Estimated by a model fitted to DFT

When F-43m CdSe(110) on C2/m AlNbO4(110) is calculated with ML-predicted r2SCAN+rVV10, the ideal work of separation is 0.7 J/m^2.
When P-421m BaS3(001) on Fm-3m CdO(100) is calculated with ML-predicted r2SCAN+rVV10, the ideal work of separation is 0.34 J/m^2.